ML estimates:

With ML-DFT (r2SCAN), we obtain for CH2N5Rb [Pnma] (at 300 K) an isotopically pure κ_ph of 1.04 W/mK.

Calculations on ZrTi2Hf2 [R-3m] with ML-DFT (r2SCAN) yield a room-temperature resistivity of 80 μΩ cm.

With ML-RPBE, we obtain for BiCaCd₇(0001) [P3m1] a DFT (RPBE) adsorption energy for C* of 4.30 eV.

Calculations on P2/c YTaO₄ (001)/Fm3̄m Cs₂TeCl₆ (111) with ML-r2SCAN+rVV10 with HSE06 band edges yield a valence band discontinuity ΔE_v (positive if higher in YTaO₄) of -1.01 eV.

Calculations on the GaSb₀.₁₂₅As₀.₈₇₅–Ga₀.₈₇₅In₀.₁₂₅As heterointerface, coherently strained to (001)-oriented InP with ML-HSE06 with spin–orbit coupling (remark: this method failed a lab check) yield a conduction band discontinuity ΔE_c (positive if higher in In₀.₁₂₅Ga₀.₈₇₅As) of -0.07 eV.

With ML-hybrid DFT (HSE06), we obtain for the (100) facet of LaInO₃ (lanthanum indate) [Pnma] (from the bulk band edges) an IP of 6.74 eV.

Calculations on amorphous Zr₈₂Na₉Nb₉ alloy with ML-DFT (r2SCAN) (remark: a learned potential made the glass) yield a ρ of 6.18 g/cm³.

Calculations on Cu2ZnGeTe2Po2 [C2] with ML-r2SCAN, without spin-orbit coupling, over all directions yield an electron effective mass of 0.098 m0.

With ML-DFT (r2SCAN), we obtain for amorphous 48.1La₂O₃–31.1MgO–16.3HfO₂–4.4ZrO₂ (mol%) (remark: a learned potential made the glass) a static dielectric constant of 23.8.

Calculations on SrCdZn2S4 [I-42m] with ML-r2SCAN+rVV10 yield an incompressibility of 60 GPa.

Calculations on Ni₃Rh₃Sc₈Zn₈ [C2/m] with ML-DFT (r2SCAN) yield an incompressibility of 105 GPa.

Calculations on I4/mmm NbGa3(001) on P4/nmm NdOCl(001) with ML-r2SCAN+rVV10 with HSE06 band edges (remark: this method failed a lab check; 4f levels left out) yield an electron injection barrier of 2.03 eV.